Machine-learning estimates, not calculations

{"formula": "sapphire (aluminum(III) oxide)", "case": "pair made of a carbon substitutional on oxygen and an aluminum monovacancy", "xc": "ML-HSE", "pairing energy for (C_O-V_Al)⁺³ from C_O⁺³ + V_Al⁰ (energy released on pairing) [eV]": 7.51}
{"formula": "baddeleyite-type hafnium(IV) oxide", "case": "pair made of a boron substitutional on hafnium and a lutetium substitutional on hafnium", "xc": "ML-predicted HSE", "remark": "shallow levels aren't counted", "(-2/0) thermodynamic transition level below the conduction band edge [eV]": 4.33}